# Surrogate-model predictions for known or invented materials

Calculations on Tl4NCl in No. 166 with ML-HSE06 yield an optical dielectric constant of 11.
With ML-r²SCAN, we obtain for Ti2TcRh in No. 225 an estimated electronic band gap of 0.0 eV.
Calculations on a (121) slab of Ta2Nb3O12 in No. 60 with ML-r²SCAN yield a surface formation energy of 0.8 J m⁻².
With ML-r²SCAN, we obtain for Pt5InAg in No. 161 (remark: without LO-TO splitting) a highest Γ-point phonon frequency of 214 cm⁻¹.
With ML-DD-RSH-CAM, we obtain for Mg-site Li in α-MgSO4 (remark: further charges may be stable) a (0/1-) acceptor level above the valence band of 2.6 eV.
With ML-r2SCAN+rVV10 with HSE06 band edges, we obtain for Be-site Li in Zn3BeTe4 in No. 215 (remark: further charges may be stable) a (0/1-) acceptor level above the valence band of 0.1 eV.
Calculations on Ba3SrZn2O6 in R3m with ML-r²SCAN yield an electron effective mass m* of 0.5 m₀.
With ML-r2SCAN+rVV10 with HSE06 band edges, we obtain for rutile IrO2(100)/hexagonal WSe2(0001) (remark: this method failed a lab check) a barrier height ΦBn of 1.3 eV.
Calculations on a H interstitial in ordered LiTa0.125Nb0.875O3 in No. 146 with ML-HSE06 (remark: further charges may be stable) yield a (0/1-) acceptor level above the valence band of 4.6 eV.
Calculations on Sb2TeSe2 in Pnma (temperature: 300) with ML-r²SCAN yield a κL (avg., isotopically pure, 300 K, r2SCAN-BTE) of 0.8 W/m·K.
With ML-r2SCAN+rVV10 with HSE06 band edges, we obtain for Zr on Y's site in Y3Au3Bi4 in I-43d (remark: further charges may be stable) a (1+/0) donor level above the valence band of 0.7 eV.
Calculations on TiSi2(001) (Fddd)/cuprite Cu2O(111) with ML-r2SCAN+rVV10 with HSE06 band edges (remark: this method failed a lab check) yield a barrier height ΦBn of 0.7 eV.
With ML-r²SCAN, we obtain for Y7CuAg4SnSb3 in No. 156 a Drude plasma frequency of 2.1 eV.
With ML-r2SCAN+rVV10, we obtain for Co(0001) on a B-terminated MoB2(0001) substrate (remark: this method failed a lab check) an ideal work of separation (W_sep) of 4.2 J m⁻².
With ML-HSE06 with spin–orbit coupling, we obtain for the In0.8125Ga0.1875As–In0.4375Ga0.5625As0.125P0.875 heterointerface, strained to In0.5Ga0.5As (110) (remark: this method failed a lab check) an Ev(In0.8125Ga0.1875As) - Ev(In0.4375Ga0.5625As0.125P0.875) of 0.4 eV.
Calculations on a (310) slab of CoV2O6 in No. 60 (from the bulk band edges) with ML-r2SCAN+U yield a valence band maximum below the vacuum level of 7.8 eV.